| formula | space group | case | functional | surface energy [J/m2] |
|---|---|---|---|---|
| Mn4SnGe3Bi3SbO20 | P-1 | (10-1) surface | ML-r²SCAN+U | 0.80 |
| ErHf2Al2Pd (211) | Fd-3m, No. 227 | - | ML-DFT (r2SCAN) | 1.74 |
| AgMg2InS4 (010) | Pmn2_1, No. 31 | - | ML-DFT (r2SCAN) | 0.45 |
| AlRe3O12 (131) | C2/c, No. 15 | - | ML-DFT (r2SCAN) | 0.25 |